Surrogate-model predictions

## trigonal Sm2O2Se(01-11)/rhombohedral NaErS2(10-14) interface
ML-estimated r2SCAN+rVV10 results
separation work: 1 J/m^2

## orthorhombic Ru5Si3(110)/Cu3Au-type NbIr3(110) interface
ML-estimated r2SCAN+rVV10 results
separation work: 5.7 J/m^2

## cementite-type Cr3C(011)/fcc Cu(100) interface
ML-estimated r2SCAN+rVV10 results
separation work: 3.8 J/m^2

## orthorhombic Bi2S3(100)/monoclinic MgV2O6(001) interface
ML-estimated r2SCAN+rVV10 results
separation work: 0.3 J/m^2

## F-43m BeS(110) on Cmc21 Sr2Nb2O7(010)
ML-estimated r2SCAN+rVV10 results
separation work: 0.3 J/m^2

## Fd-3m LaRu2(110) on Immm Na2PtO2(001)
ML-estimated r2SCAN+rVV10 results
remark: this method failed a lab check: work of separation
separation work: 1.5 J/m^2

## hexagonal TaB2(0001)/rhombohedral RbErO2(10-14) interface
ML-estimated r2SCAN+rVV10 results
remark: this method failed a lab check: work of separation
separation work: 1.3 J/m^2

## Ce(111)/spinel-structured MgAl2O4(001) interface
ML-estimated r2SCAN+rVV10 results
remark: this method failed a lab check: a work of adhesion's change between two substrates
ideal work of separation (W_sep): 1.1 J/m^2

## trigonal CaCd2As2(10-11)/cubic BP(110) interface
ML-estimated r2SCAN+rVV10 results
separation work: 0.7 J/m^2

## cubic Cu3Au(100)/monoclinic As2Te3(201) interface
ML-estimated r2SCAN+rVV10 results
remark: this method failed a lab check: work of separation
separation work: 1.5 J/m^2

## Pbam Ru5Si3(100) on R-3m B13C2(01-12)
ML-estimated r2SCAN+rVV10 results
separation work: 4.7 J/m^2

## hexagonal Y5Ge3(0001)/α-Ti3AlC2(0001) interface
ML-estimated r2SCAN+rVV10 results
separation work: 3.2 J/m^2